Machine-learning estimates, not calculations

film of hexagonal Ta4AlC3 (0001) on orthorhombic RuAs2 (001) | ML-r2SCAN+rVV10 (remark: this method failed a lab check: work of separation) | ideal work of separation (W_sep): 4.16 J/m²
Rh (001)/Co-ended FeSi-structured CoSi (111) | ML-r2SCAN+rVV10 (remark: this method has passed no lab check, and failed one on pairs that react) | separation work: 4.6 J/m²
film of MAX-phase V2GaC (0001) on tetragonal TaO2 (100) | ML-r2SCAN+rVV10 | ideal work of separation (W_sep): 3.74 J/m²
film of orthorhombic Ni3B (010) on chalcopyrite MgGeP2 (101) | ML-r2SCAN+rVV10 (remark: this method failed a lab check: work of separation) | ideal work of separation (W_sep): 3.62 J/m²
Fm-3m ThN(111) on P4/mmm FePt(001) | ML-r2SCAN+rVV10 | ideal work of separation (W_sep): 4.32 J/m²
film of Cu3Au-type NbIr3 (111) on cubic LaRu2 (111) | ML-r2SCAN+rVV10 | ideal work of separation (W_sep): 3.75 J/m²
Pm-3m ThTe(111) on Cmcm ScSi(010) | ML-r2SCAN+rVV10 | ideal work of separation (W_sep): 1.65 J/m²
film of L12 VRh3 (100) on orthorhombic Ru4Si3 (001) | ML-r2SCAN+rVV10 | ideal work of separation (W_sep): 5.04 J/m²
film of orthorhombic SrGd2O4 (001) on cubic HfO2 (110) | ML-r2SCAN+rVV10 | ideal work of separation (W_sep): 1.74 J/m²
film of face-centered cubic Pd (110) on trirutile-type Bi2MgO6 (110) | ML-r2SCAN+rVV10 (remark: this method failed a lab check: work of separation) | ideal work of separation (W_sep): 2.64 J/m²
film of rhombohedral Y2C (10-14) on orthorhombic Ru5Si3 (100) | ML-r2SCAN+rVV10 | ideal work of separation (W_sep): 3.63 J/m²
film of cubic Rb3AuO (110) on cubic Li2Te (110) | ML-r2SCAN+rVV10 | ideal work of separation (W_sep): 0.63 J/m²
film of face-centered cubic Ag (110) on CsCl-type HoMg (110) | ML-r2SCAN+rVV10 | ideal work of separation (W_sep): 2.27 J/m²
P4/mmm MnIr(101) on Pm-3m ScRh3(100) | ML-r2SCAN+rVV10 | ideal work of separation (W_sep): 4.62 J/m²
film of fcc Cu (111) on cubic SrCl2 (110) | ML-r2SCAN+rVV10 (remark: this method failed a lab check: work of separation) | ideal work of separation (W_sep): 0.46 J/m²
R-3m NaYS2(10-14) on P21/c ZrO2(111) | ML-r2SCAN+rVV10 | ideal work of separation (W_sep): 0.84 J/m²
film of CsCl-type VTc (110) on monoclinic TiO (20-1) | ML-r2SCAN+rVV10 | ideal work of separation (W_sep): 3.54 J/m²
film of monoclinic Cu2SiS3 (010) on tetragonal Zr3GeO8 (001) | ML-r2SCAN+rVV10 | ideal work of separation (W_sep): 0.92 J/m²
film of β-Co (110) on monoclinic CuAl (10-1) | ML-r2SCAN+rVV10 | ideal work of separation (W_sep): 3.81 J/m²
film of cubic V3Sb (111) on orthorhombic Mo2C (101) | ML-r2SCAN+rVV10 | ideal work of separation (W_sep): 5.27 J/m²
P-3m1 TiTe2(0001) on Pm-3m VTc(111) | ML-r2SCAN+rVV10 | ideal work of separation (W_sep): 1.86 J/m²
Pm-3n Nb3Ge(100) on Fm-3m SrCl2(110) | ML-r2SCAN+rVV10 (remark: this method failed a lab check: work of separation) | ideal work of separation (W_sep): 0.76 J/m²
Sr (001)/FeSi-structured RhSi (001) | ML-r2SCAN+rVV10 (remark: this method has passed no lab check, and failed one on pairs that react) | separation work: 2.06 J/m²
film of tetragonal CuAu (110) on cubic NdSe (100) | ML-r2SCAN+rVV10 | ideal work of separation (W_sep): 1.76 J/m²